Machine-learning estimates, not calculations

ferroelectric orthorhombic HfO2, Cu–Be defect pair (Cu_i–Be_Hf) by ML-HSE06 -> association energy (energy released on pairing) for (Be_Hf–Cu_i)^{0} formed from Be_Hf^{2-} + Cu_i^{2+} 2.36 eV
4H-SiC [P63mc], F on C's site next to Mg on Si's site by ML-predicted HSE06 -> association energy (energy released on pairing) for neutral defects 5.74 eV
wurtzite GaN [P63mc], Ca on Ga's site next to Y on Ga's site by ML-estimated HSE06 -> association energy (energy released on pairing) for (Ca_Ga–Y_Ga)^{0} formed from Ca_Ga^{0} + Y_Ga^{0} -0.01 eV
beta-Ga2O3, Ta–Ag defect pair (Ta_Ga–Ag_Ga) by estimated HSE06 -> association energy (energy released on pairing) for (Ag_Ga–Ta_Ga)^{0} formed from Ag_Ga^{2-} + Ta_Ga^{2+} 1.81 eV
diamond cubic Si [Fd-3m], interstitial Cl next to interstitial Cr by surrogate HSE06 -> association energy (energy released on pairing) for neutral defects 1.07 eV
beta-Si3N4 [P63/m], La–I defect pair (La_Si–I_N) by ML-HSE06 -> association energy (energy released on pairing) for (I_N–La_Si)^{+} formed from I_N^{2+} + La_Si^{-} 2.06 eV
ordered Hf0.5Zr0.5O2 [Pc], La–Ag defect pair (La_Hf–Ag_Hf), ordered alloy structure by estimated HSE06 -> association energy (energy released on pairing) for (Ag_Hf–La_Hf)^{2-} formed from Ag_Hf^{-} + La_Hf^{-} 0.42 eV
wurtzite ZnO, S–Ni defect pair (S_O–Ni_Zn) by estimated HSE06 -> association energy (energy released on pairing) for E_F = E_v + E_g/2 0.15 eV
wurtzite AlN [P63mc], vacancy–C defect pair (Va_Al–C_Al) by surrogate HSE06 -> association energy (energy released on pairing) for (C_Al–Va_Al)^{-} formed from C_Al^{+} + Va_Al^{2-} 2.22 eV
bixbyite In2O3 [Ia-3], N–Cl defect pair (N_O–Cl_O) by ML-predicted HSE06 -> association energy (energy released on pairing) for (Cl_O–N_O)^{5+} formed from Cl_O^{+} + N_O^{4+} -1.47 eV
theta-Al2O3, W–Sb defect pair (W_Al–Sb_Al) by ML-predicted HSE06 -> association energy (energy released on pairing) for neutral defects 0.42 eV
zinc-blende GaP, Zn–Mo defect pair (Zn_Ga–Mo_Ga) by ML-predicted HSE06 -> association energy (energy released on pairing) for neutral defects 1.57 eV